A fitted model's guesses (not calculations)

Mn3TeS8 [C2/m]
functional: ML-r²SCAN+U+rVV10
largest spin moment within a sphere: 3.3 μB

Co3FeVAl6Be3 [No. 6]
functional: ML-r2SCAN
largest spin moment within a sphere: 1.6 μB

Ni2Zn2Ti4CaSrO14 [No. 42]
functional: ML-r²SCAN+U
largest spin moment within a sphere: 1.7 μB

MnMg5V4 [No. 123]
functional: ML-r2SCAN
largest spin moment within a sphere: 3.4 μB

Nb2PuO7 [R-3m]
functional: ML-r2SCAN
largest spin moment within a sphere: 3.4 μB

IrCuFeZr2Ba4 [No. 10]
functional: ML-r2SCAN
largest spin moment within a sphere: 2.2 μB

FeRaOTe [No. 12]
functional: ML-r2SCAN
largest spin moment within a sphere: 3.1 μB

IrY3O7 [No. 38]
functional: ML-r2SCAN
largest spin moment within a sphere: 0.8 μB

PdMoCu2V6Ti3 [No. 189]
functional: ML-r2SCAN
largest spin moment within a sphere: 1.2 μB

V3BaO7 [No. 59]
functional: ML-r²SCAN+U
largest spin moment within a sphere: 0.7 μB

NiLa6Si [No. 163]
functional: ML-r2SCAN
largest spin moment within a sphere: 0.1 μB

MgMnFe2 [No. 107]
functional: ML-r2SCAN
largest spin moment within a sphere: 3.4 μB